Within ML-hybrid DFT (HSE06), Ge$_{13}$H$_{11}$N$_7$Te$_3$ [C2] is found to have a predicted band gap of 1.71 eV.

VNa$_3$Se$_4$ [P$\bar{4}$2$_1$c] was studied in ML-hybrid DFT (HSE06), where its predicted band gap equals 1.86 eV.

CaSr$_2$F$_6$ [I4/mmm] was studied in ML-hybrid DFT (HSE06), where its predicted band gap equals 9.02 eV.

Within ML-hybrid DFT (HSE06), ZnSrOS [Pnma] is found to have a predicted band gap of 3.79 eV.